Surrogate-model predictions

C49 ZrSi$_2$(001) grown on tetragonal CuBSe$_2$(110) was studied in surrogate r2SCAN+rVV10 (remark: this method failed a lab check: work of separation), where its work of separation equals 0.98 J/m².

Within surrogate r2SCAN+rVV10, P63/mmc AuSn(10-10) on P4/mmm MnIr(110) is found to have a work of separation of 2.67 J/m².

Within surrogate r2SCAN+rVV10, cubic ZrN(100) grown on cubic MgSe(100) (remark: this method failed a lab check: work of separation) is found to have a work of separation of 0.82 J/m².

Within surrogate r2SCAN+rVV10, Im-3m W(100) on P-31c Ti3O(10-10) is found to have a work of separation of 4.67 J/m².

R-3m Ti8C5(01-15) on Immm Rb2PtS2(011) was studied in surrogate r2SCAN+rVV10 (remark: this method failed a lab check: work of separation), where its work of separation equals 1.14 J/m².

cubic Dy$_2$O$_3$(110) grown on cubic CuCl(110) was studied in surrogate r2SCAN+rVV10, where its work of separation equals 1.11 J/m².

fcc Pt(100) grown on tetragonal Pd$_4$S(110) was studied in surrogate r2SCAN+rVV10, where its work of separation equals 3.93 J/m².

Within surrogate r2SCAN+rVV10, P4/mmm FePt(001) on Pnma CoB(210) is found to have a work of separation of 4.63 J/m².